Neural-network predictions (not first-principles results):

1. melt-quenched amorphous Ta$_{0.49}$Ti$_{0.3}$Te$_{0.14}$W$_{0.07}$O$_{2.31}$: ML-r²SCAN with HSE06's shift (remark: a learned potential made the glass; this method failed a lab check) estimated Tauc gap 4.09 eV
2. melt-quenched amorphous Se$_{0.5}$Nb$_{0.44}$Sb$_{0.06}$: ML-r²SCAN with HSE06's shift (remark: a learned potential made the glass; this method failed a lab check) estimated Tauc gap 1.99 eV
3. melt-quenched amorphous Ge$_{0.74}$Se$_{0.2}$Nb$_{0.06}$: ML-r²SCAN with HSE06's shift (remark: a learned potential made the glass; this method failed a lab check) estimated Tauc gap 0.55 eV
4. amorphous Ir77Sr13La10 oxide: ML-r²SCAN with HSE06's shift (remark: a learned potential made the glass; this method failed a lab check) estimated Tauc gap 3.62 eV
5. amorphous Al38Si33Ge29 oxide: ML-r²SCAN with HSE06's shift (remark: a learned potential made the glass; this method failed a lab check) estimated Tauc gap 5.12 eV
6. melt-quenched amorphous S$_{0.68}$Si$_{0.19}$As$_{0.13}$: ML-r²SCAN with HSE06's shift (remark: a learned potential made the glass; this method failed a lab check) estimated Tauc gap 2.65 eV
7. melt-quenched amorphous Zr$_{0.9}$Ba$_{0.1}$O$_{1.9}$: ML-r²SCAN with HSE06's shift (remark: a learned potential made the glass; this method failed a lab check) estimated Tauc gap 5.15 eV
8. melt-quenched amorphous W$_{0.7}$Zn$_{0.3}$O$_{2.4}$: ML-r²SCAN with HSE06's shift (remark: a learned potential made the glass; this method failed a lab check) estimated Tauc gap 4.18 eV
9. melt-quenched amorphous P$_{0.62}$Hf$_{0.38}$O$_{2.31}$: ML-r²SCAN with HSE06's shift (remark: a learned potential made the glass; this method failed a lab check) estimated Tauc gap 6.47 eV
10. amorphous W29Ti25Ga26Si20 oxide: ML-r²SCAN with HSE06's shift (remark: a learned potential made the glass; this method failed a lab check) estimated Tauc gap 4.26 eV
11. melt-quenched amorphous Se$_{0.76}$In$_{0.12}$Ge$_{0.09}$Sn$_{0.03}$: ML-r²SCAN with HSE06's shift (remark: a learned potential made the glass; this method failed a lab check) estimated Tauc gap 1.39 eV
12. melt-quenched amorphous Na$_{0.28}$Zr$_{0.25}$Si$_{0.24}$La$_{0.23}$O$_{1.47}$: ML-r²SCAN with HSE06's shift (remark: a learned potential made the glass; this method failed a lab check) estimated Tauc gap 5.54 eV